Learned estimates of DFT results for possibly hypothetical materials (not calculations)

At the ML-HSE06 level, CsSnSb [P63mc] shows a mean atomic volume of 42.3 Å^3/atom.